## monolayer MoSSe (S side down) on Cd(10-10)
ML-r2SCAN+rVV10 with HSE06 band edges results
remark: this method failed a lab check
n-type Schottky barrier: 0.3 eV